Fm-3m platinum(100)/Fd-3m lanthanum hafnate (110) stack by ML-r²SCAN+rVV10 with HSE06 band edges (remark: this method failed a lab check) -> electron injection barrier 3.07 eV